At the ML-r2SCAN+rVV10 level, a-Si-Mg-Ca-O (cation ratio Si:Mg:Ca = 80:15:5) (remark: a learned potential made the glass) shows a density of 2.40 g/cm³.

At the ML-r²SCAN level, amorphous Ti-Al-B alloy (17 at.% Al and 10 at.% B, balance Ti) (remark: a learned potential made the glass) shows a density of 4.24 g/cm³.

At the ML-r2SCAN+rVV10 level, amorphous niobium aluminum barium oxide (Nb$_{0.61}$Al$_{0.33}$Ba$_{0.06}$O$_{2.08}$) (remark: a learned potential made the glass) shows a density of 4.18 g/cm³.

At the ML-r2SCAN+rVV10 level, amorphous Ge37S20Te23Se20 (remark: a learned potential made the glass) shows a density of 4.37 g/cm³.

At the ML-r2SCAN+rVV10 level, amorphous Ti54Si32Al14 oxide (remark: a learned potential made the glass) shows a density of 3.14 g/cm³.

At the ML-r2SCAN+rVV10 level, amorphous Co38Zn37W19Ga6 oxide (remark: a learned potential made the glass) shows a density of 5.88 g/cm³.

According to ML-r2SCAN+rVV10, amorphous Ni-Sb alloy (26 at.% Sb, balance Ni) (remark: a learned potential made the glass) has a density of 8.68 g/cm³.

At the ML-r²SCAN level, amorphous Fe-Ni-B alloy (21 at.% Ni and 20 at.% B, balance Fe) (remark: a learned potential made the glass) shows a density of 7.61 g/cm³.

According to ML-r2SCAN+rVV10, amorphous titanium aluminum lanthanum oxide (Ti$_{0.5}$Al$_{0.35}$La$_{0.15}$O$_{1.75}$) (remark: a learned potential made the glass) has a density of 4.18 g/cm³.

At the ML-r2SCAN+rVV10 level, amorphous Ta17In15Se68 (remark: a learned potential made the glass) shows a density of 6.21 g/cm³.

At the ML-r2SCAN+rVV10 level, a-Al$_{35.8}$La$_{5.2}$Y$_{2.2}$O$_{40.9}$N$_{15.9}$ (remark: a learned potential made the glass) shows a density of 3.77 g/cm³.

At the ML-r2SCAN+rVV10 level, a-La-Sn-O (cation ratio La:Sn = 76:24) (remark: a learned potential made the glass) shows a density of 6.27 g/cm³.

At the ML-r²SCAN level, amorphous Co-B-Fe-La alloy (27 at.% B, 14 at.% Fe and 13 at.% La, balance Co) (remark: a learned potential made the glass) shows a density of 7.31 g/cm³.

According to ML-r²SCAN, amorphous Ga-Co-Nb alloy (31 at.% Co and 13 at.% Nb, balance Ga) (remark: a learned potential made the glass) has a density of 7.99 g/cm³.

According to ML-r2SCAN+rVV10, amorphous Sb64Zn33Hf3 oxide (remark: a learned potential made the glass) has a density of 6.08 g/cm³.

According to ML-r²SCAN, a-N-Zr-Cu (39 at.% Zr and 9 at.% Cu, balance N) (remark: a learned potential made the glass) has a density of 5.89 g/cm³.

At the ML-r2SCAN+rVV10 level, amorphous B37N34Hf29 oxynitride with 27% N (remark: a learned potential made the glass) shows a density of 5.42 g/cm³.

According to ML-r2SCAN+rVV10, amorphous Mo63Ge22Nb15 oxide (remark: a learned potential made the glass) has a density of 4.29 g/cm³.

According to ML-r2SCAN+rVV10, amorphous silicon aluminum titanium barium oxide (Si$_{0.43}$Al$_{0.3}$Ti$_{0.17}$Ba$_{0.1}$O$_{1.75}$) (remark: a learned potential made the glass) has a density of 3.04 g/cm³.

At the ML-r2SCAN+rVV10 level, amorphous yttrium hafnium oxide (Y$_{0.57}$Hf$_{0.43}$O$_{1.715}$) (remark: a learned potential made the glass) shows a density of 7.05 g/cm³.

According to ML-r2SCAN+rVV10, amorphous Zn57Ga25Si18 oxide (remark: a learned potential made the glass) has a density of 4.72 g/cm³.

At the ML-r²SCAN level, amorphous Zr66P27Mo7 (remark: a learned potential made the glass) shows a density of 6.33 g/cm³.

At the ML-r2SCAN+rVV10 level, amorphous Si65Al13Ca13Y9 oxide (remark: a learned potential made the glass) shows a density of 2.75 g/cm³.

According to ML-r2SCAN+rVV10, a-Ge-Te-Sb-Se (31 at.% Te, 13 at.% Sb and 10 at.% Se, balance Ge) (remark: a learned potential made the glass) has a density of 5.46 g/cm³.